Rough figures, taken from calculations and perturbed at random

Within approximate HSE06, Si on La's site next to a vacancy of La in hexagonal La2O3 [P-3m1] (remark: the host may rearrange around Si_La–v_La(0); Si_La–v_La can rearrange into a lower defect; the host may rearrange around v_La(0)) is found to have a charge-neutral pair binding energy of 4.08 eV.